These calculated values have been blurred a little, so none is exact

With approximate r2SCAN, we obtain for Mn(i)(+1) in diamond an energy barrier for diffusion (excluding formation) (in all three dimensions) of 2.08 eV.

Calculations on the Al_Ag–V_Ag complex in Ag [Fm-3m] (fcc) with approximate r2SCAN yield a long-range migration barrier (in all three dimensions) of 0.69 eV.

With approximate HSE06, we obtain for Ga on Mg's site next to Sc on Mg's site in B1 MgO a binding energy (positive if they attract) (Ga_Mg(+1) + Sc_Mg(+1) → Ga_Mg–Sc_Mg(+2)) of -0.45 eV.

With approximate HSE06, we obtain for Ge on Si's site next to In on Si's site in silicon (remark: Ge_Si–In_Si(0) may not be converged) a binding energy (positive if they attract) (Ge_Si(0) + In_Si(0) → Ge_Si–In_Si(0)) of 0.39 eV.

With approximate HSE06, we obtain for substitutional silicon on the gallium sublattice beside substitutional iron on the gallium sublattice in wurtzite GaN a complex binding energy with E_F at the valence band's top of -0.23 eV.

Calculations on a nearest-neighbor pair of oxygen on the selenium site and niobium substituting for tungsten in 2H-WSe2 [P63/mmc] with approximate HSE06 yield a binding energy for all-neutral constituents of 0 eV.

With approximate r2SCAN, we obtain for Ar on interstitial sites, q = 0 in CaF2 (fluorite-type) a migration energy (in all three dimensions) of 1.39 eV.

With approximate HSE06, we obtain for the V_O-V_O pair in zircon-type HfSiO4 a transition level above valence band (+4/+2) of 3.26 eV.

Calculations on one H atom in an interstitial position as a nearest neighbour of Mg substituting for Si in β-Si3N4 with approximate HSE06 yield an association energy for Mg_Si(-2) + H_i(-1) → Mg_Si–H_i(-3) of -1.03 eV.

Calculations on a nearest-neighbor pair of a S_Ge substitution and B replacing a Ge atom in Ge-I with approximate HSE06 yield a binding energy (Fermi level at mid-gap) of 0.02 eV.

Calculations on the Ge_Al substitutional defect and Ge on the Al sublattice on neighbouring sites in wurtzite AlN with approximate HSE06 yield a binding energy of the neutral pair of 0.92 eV.

Calculations on Zr at a site normally held by Hf as a nearest neighbour of an extra Cu atom between lattice sites in monoclinic HfO2 with approximate HSE06 yield a +1/-1 level relative to the VBM of 4.77 eV.

Calculations on Co(i) with charge +2 in GeO2 (α-quartz, unpaired electrons: 3) with approximate r2SCAN yield a migration enthalpy (along [0 0 1]) of 0.54 eV.

With approximate HSE06, we obtain for Ga on Al's site next to interstitial O in alpha-Al2O3 [R-3c] a complex binding energy, Ga_Al(0) + O_i(0) → Ga_Al–O_i(0) of -0.55 eV.

Calculations on the Ca_Zn–V_Zn complex, q = -2 in ZnSe (zinc-blende) with approximate HSE06 (remark: The r2SCAN search in 128 sites also met a path whose top is at only about 1.3 eV) yield a kinetic barrier to long-range diffusion (in all three dimensions) of 1.5 eV.

Calculations on a complex of boron substituting for silicon and an extra, interstitial oxygen atom in 4H-SiC with approximate HSE06 (remark: B_Si–O_i can rearrange into a lower defect) yield a binding energy (positive if they attract) (B_Si(-1) + O_i(0) → B_Si–O_i(-1)) of 1.01 eV.

Calculations on O on S's site next to Ti on Mo's site in 2H-MoS2 [P63/mmc] with approximate HSE06 yield a binding energy (positive if they attract) (O_S(0) + Ti_Mo(0) → O_S–Ti_Mo(0)) of 0.73 eV.

Calculations on Al on La's site next to N on O's site in hexagonal La2O3 with approximate HSE06 (remark: Al_La–N_O(+5) may not be converged; the host may rearrange around N_O(+5); N_O(+5) may not be converged) yield a binding energy (positive if they attract) (Al_La(0) + N_O(+5) → Al_La–N_O(+5)) of 2.07 eV.

Calculations on substitutional Cl on the O sublattice in cuprite Cu2O with approximate HSE06 (remark: the host may rearrange around Cl_O(-1)) yield a ε(+1/-1) above the valence band maximum of 0.78 eV.

With approximate HSE06, we obtain for a Zn_In substitution beside a F atom occupying an O site in bixbyite In2O3 a ε(+1/0) above the valence band maximum of 0.12 eV.

With approximate HSE06, we obtain for the O vacancy beside substitutional N on the O sublattice in monoclinic Ga2O3 an energy lowering upon pairing, N_O(-1) + v_O(0) → N_O–v_O(-1) of 0.16 eV.

With approximate r2SCAN, we obtain for the +1 state of H in interstitial configuration in BeO (wurtzite) a migration barrier (within the (0 0 1) plane) of 0.24 eV.

With approximate HSE06, we obtain for the F-on-O substitution paired with a single Zr vacancy at nearest-neighbour distance in HfZrO4 [Pc] (an ordered alloy) (remark: the host may rearrange around F_O–v_Zr(0); F_O–v_Zr can rearrange into a lower defect; the host may rearrange around v_Zr(-1); v_Zr can rearrange into a lower defect) an energy lowering upon pairing, F_O(+1) + v_Zr(-1) → F_O–v_Zr(0) of 1.31 eV.

Calculations on a vacancy of Cd next to a vacancy of Cd in zinc-blende CdTe with approximate HSE06 (remark: v_Cd–v_Cd can rearrange into a lower defect) yield a transition level above valence band (-2/-3) of 1.37 eV.